Estimates for ideal, clean interfaces

crystal  method  remark  result
hexagonal Ru(0001)/cubic ZnSe(100)  ML-predicted r2SCAN+rVV10  this method failed a lab check: work of separation  work of separation per unit area 2.1 J/m2
hexagonal ZnS(0001)A/orthorhombic Y3TaO7(110)  ML-predicted r2SCAN+rVV10  -  work of separation per unit area 1.1 J/m2
face-centered cubic Rh(111)/tetragonal TaMoN(001)  ML-predicted r2SCAN+rVV10  -  work of separation per unit area 3 J/m2
orthorhombic Pd7Se4(110)/tetragonal SrMoO4(101)  ML-predicted r2SCAN+rVV10  this method failed a lab check: work of separation  work of separation per unit area 0.7 J/m2
Fm-3m Ni(100) on P21/c As2Se3(010)  ML-predicted r2SCAN+rVV10  this method failed a lab check: work of separation  work of separation per unit area 2 J/m2
CuAu(101) on GeO2(110) (rutile structure)  ML-predicted r2SCAN+rVV10  this method failed a lab check: a work of adhesion's change between two substrates  interface separation energy 0.9 J/m2
P6/mmm SrPd5(10-10) on Fd-3m YRh2(111)  ML-predicted r2SCAN+rVV10  -  work of separation per unit area 4 J/m2
cubic ScAl3(110)/tetragonal HgCdTe2(100) [zincblende (110)]  ML-predicted r2SCAN+rVV10  this method failed a lab check: work of separation  work of separation per unit area 1.4 J/m2
rutile-type IrO2(101)/hexagonal ZrNi3(10-10)  ML-predicted r2SCAN+rVV10  -  work of separation per unit area 4.2 J/m2
Cu3Au(111) on TiO2(001) (brookite structure)  ML-predicted r2SCAN+rVV10  this method failed a lab check: a work of adhesion's change between two substrates  interface separation energy 1 J/m2
trigonal Ni2In3(0001)/CsCl-type TiTc(100)  ML-predicted r2SCAN+rVV10  -  work of separation per unit area 3.2 J/m2
CaCu5-type YCo5(10-10)/orthorhombic PbBr2(001)  ML-predicted r2SCAN+rVV10  this method failed a lab check: work of separation  work of separation per unit area 1.2 J/m2
Al-terminated Ta2AlC(0001) (211 MAX structure) with an Y(0001) overlayer  ML-predicted r2SCAN+rVV10  this method has passed no lab check, and failed one on pairs that react  interface separation energy 3 J/m2
Ga2O3(11−20) (corundum structure) with a CuPd(110) overlayer  ML-predicted r2SCAN+rVV10  this method failed a lab check: a work of adhesion's change between two substrates  interface separation energy 1.4 J/m2
I4/mmm HfH2(101) on P3121 GeO2(10-10)  ML-predicted r2SCAN+rVV10  this method failed a lab check: work of separation  work of separation per unit area 3.1 J/m2
orthorhombic WP2(021)/low-BaSi2O5(100)  ML-predicted r2SCAN+rVV10  this method failed a lab check: work of separation  work of separation per unit area 0.5 J/m2
hexagonal Hf3Al3C5(0001)/hexagonal Y5Ge3(10-10)  ML-predicted r2SCAN+rVV10  -  work of separation per unit area 2.7 J/m2
monoclinic LuNbO4(22-1)/trigonal PtS2(0001)  ML-predicted r2SCAN+rVV10  -  work of separation per unit area 0.5 J/m2
rhombohedral Pt2Te3(0001)/CsCl-type ErMg(111)  ML-predicted r2SCAN+rVV10  -  work of separation per unit area 2.3 J/m2
face-centered cubic Al(111)/hexagonal NbN(10-10)  ML-predicted r2SCAN+rVV10  -  work of separation per unit area 2.1 J/m2
tetragonal TiAl3(001)/rhombohedral PdCoO2(0001)  ML-predicted r2SCAN+rVV10  -  work of separation per unit area 5.6 J/m2
tetragonal Ir3Si(110)/cubic Ir(111)  ML-predicted r2SCAN+rVV10  -  work of separation per unit area 5.1 J/m2
cubic CoAl(100)/rhombohedral CdCl2(0001)  ML-predicted r2SCAN+rVV10  this method failed a lab check: work of separation  work of separation per unit area 1.3 J/m2
CoAl(110) on HfSi2(111) (C49 structure)  ML-predicted r2SCAN+rVV10  this method has passed no lab check, and failed one on pairs that react  interface separation energy 3.2 J/m2
Ccce AuSn4(010) on Pm-3m BaZrO3(100)  ML-predicted r2SCAN+rVV10  this method failed a lab check: work of separation  work of separation per unit area 0.6 J/m2
trigonal ZrTe2(0001)/orthorhombic RuP2(001)  ML-predicted r2SCAN+rVV10  this method failed a lab check: work of separation  work of separation per unit area 0.8 J/m2
orthorhombic WTe2(001)/rhombohedral RbSmS2(10-14)  ML-predicted r2SCAN+rVV10  this method failed a lab check: work of separation  work of separation per unit area 0.3 J/m2
cubic VFeSb(110)/tetragonal CuAlSe2(101)  ML-predicted r2SCAN+rVV10  -  work of separation per unit area 1.3 J/m2
α-Ga(001)/monoclinic In6S7(001)  ML-predicted r2SCAN+rVV10  this method failed a lab check: work of separation  work of separation per unit area 0.8 J/m2
Fd-3m LaNi2(100) on Fd-3m HfW2(100)  ML-predicted r2SCAN+rVV10  -  work of separation per unit area 4.5 J/m2
cubic ZnAl2O4(100)/orthorhombic Cs2Se3(010)  ML-predicted r2SCAN+rVV10  -  work of separation per unit area 0.8 J/m2
body-centered cubic Li(111)/body-centered cubic V(111)  ML-predicted r2SCAN+rVV10  -  work of separation per unit area 2.1 J/m2